# Neural-network predictions (not first-principles results)

| Formula | Symmetry | Functional | Mean electron mass [electron masses] |
|---|---|---|---|
| MgCl₂ | I4̄2d, no. 122 | ML-r2SCAN meta-GGA | 0.43 |
| NaLi2NpCl8 | P-1 | ML-r2SCAN+rVV10 | 12.2 |
| SrH(OH) | P4/nmm, no. 129 | ML-r2SCAN meta-GGA | 0.68 |
| AgAl₁₁O₁₇ | Ama2, no. 40 | ML-r2SCAN meta-GGA | 0.52 |